Surrogate-model predictions

P4/mbm Ta3B2(110) on P-3m1 MgAl2C2(0001)
functional: ML-predicted r2SCAN+rVV10
remark: this method failed a lab check: work of separation
ideal work of separation: 3.11 J/m²

film of Hf (0001) on TaB (111)
functional: ML-predicted r2SCAN+rVV10
remark: this method has passed no lab check, and failed one on pairs that react
ideal work of separation: 4.88 J/m²

VNi3 (001) on a Co2B (211) substrate
functional: ML-predicted r2SCAN+rVV10
ideal work of separation: 5.53 J/m²

Pm-3m ScRh3(111) on Fdd2 PdF4(100)
functional: ML-predicted r2SCAN+rVV10
remark: this method failed a lab check: work of separation
ideal work of separation: 4.86 J/m²

Au (111) on a V (111) substrate
functional: ML-predicted r2SCAN+rVV10
ideal work of separation: 3.57 J/m²

Pm-3m CsAu(110) on Fd-3m Ca2Nb2O7(110)
functional: ML-predicted r2SCAN+rVV10
ideal work of separation: 0.57 J/m²

R-3m Bi(0001) on Pnma Ni2Ge(001)
functional: ML-predicted r2SCAN+rVV10
ideal work of separation: 1.82 J/m²

CaSO4 (010) on a Rb2PtCl6 (100) substrate
functional: ML-predicted r2SCAN+rVV10
ideal work of separation: 0.23 J/m²

Sb2Te (0001) on a RbTbSe2 (0001) substrate
functional: ML-predicted r2SCAN+rVV10
remark: this method failed a lab check: work of separation
ideal work of separation: 0.29 J/m²

Fm-3m NiSi2(110) on Fm-3m ScSb(100)
functional: ML-predicted r2SCAN+rVV10
ideal work of separation: 1.15 J/m²

Pd7Se4 (010) on a NbTe2 (10-1) substrate
functional: ML-predicted r2SCAN+rVV10
ideal work of separation: 0.87 J/m²

LaH2 (111) on a cubic CdS (111)A substrate
functional: ML-predicted r2SCAN+rVV10
remark: this method failed a lab check: work of separation
ideal work of separation: 1.78 J/m²